Provenance: each value below was estimated by a machine-learned model emulating the named method, and none was calculated or measured. Some random noise has been added.

Checked the ML-estimated HSE06 sequential binding energy (energy with which the preformed neutral cluster holds one further neutral interstitial) for interstitial Nb bound to the vacancy-centred S4V cluster in Si (Fd-3m) and got about 0.6 eV.
Evaluating the neutral-state binding energy for the first-neighbour pair formed by an added Ti atom on top of the layer and Co on the W sublattice in monolayer WSe2 with ML-estimated HSE06 gives 3.7 eV.
As for a complex of a single B interstitial and C occupying one O site at nearest-neighbour separation in HfO2 (P21/c), the binding energy (energy released when two neutral defects form a neutral pair) with ML-estimated HSE06 comes out at 6.08 eV.
Applied to a film of Mg(0001) on Hf-ended SrHfO3(101) (orthorhombic perovskite structure) with C at 3.8 atoms per nm² at the interface (remark: this method failed a lab check: a work of adhesion's change between two substrates), ML-estimated r2SCAN+rVV10 gives the interfacial work of separation as 1.2 J/m2.
With ML-estimated HSE06, the defect binding energy (pair and separate parts all uncharged, positive means bound) for Mg at a site normally held by In next to an interstitial Mn atom in In0.5Ga0.5As, with In and Ga in alternate (001) planes (the real alloy is mostly random) is about 1.2 eV.
When a film of Sn(100) on rock salt-type HfN(001) with 6.2e14 atoms/cm² of Si at the interface (remark: not checked against measurements) is treated with ML-estimated r2SCAN, the relaxed film-substrate work of separation is about 0.7 J/m².
The short answer is that the ML-estimated HSE06 binding energy (energy released when two neutral defects form a neutral pair) for the Ca-on-B substitution as a nearest neighbour of the As monovacancy in BAs (F-43m) is 4.11 eV.
The ML-estimated HSE06 prediction for the complex binding energy (sum of the two neutral formation energies minus that of the neutral pair) of Ag on the Ge sublattice in the first coordination shell of Bi at a site normally held by Ge in SiGe is 0.63 eV.
Within the ML-estimated HSE06 approximation, the association energy (energy released on pairing, with all species neutral) for the Cu-on-Be substitution directly beside interstitial Sc in BeO takes the value 7.5 eV.
The predicted pair dissociation energy (energy needed to split the neutral pair into isolated neutral defects) for wurtzite GaN containing P at a site normally held by N and substitutional P on the N site as nearest neighbours, using ML-estimated HSE06, is about 0.52 eV.
For the amorphous ZrO1.71N0.19/SiGe3(001) heterointerface hosting substitutional Zn (remark: an idealized interface; a learned potential made the glass), ML-estimated r2SCAN gives the segregation energy per dopant atom as -1.2 eV.
For the W interstitial in the interfacial region of Os/Si(001) (remark: an idealized interface), we find the ML-estimated r2SCAN segregation energy (negative when the best interface site is more stable than a site inside the semiconductor) to be -2.22 eV.
ML-estimated r2SCAN predicts the relaxed film-substrate work of separation for Ag(001) on HfSi(111) (FeB structure) with 1.0e15 atoms/cm² of Zr where the two meet (remark: not checked against measurements) to be 2.3 J/m2.
Density functional theory with ML-estimated HSE06 puts the defect-pair binding energy for the nearest-neighbour configuration of a single Nb atom replacing Ca and an extra Pd atom between lattice sites in fluorite CaF2 (remark: all defects neutral) at 1.61 eV.
Next is a complex of substitutional Ag on the Ge site and one W atom in place of a host Si atom at nearest-neighbour separation in SiGe, ordered as zinc blende (the real alloy is random), where ML-estimated HSE06 puts the binding energy (cost of moving the two defects far apart, all species neutral) at 0.88 eV.
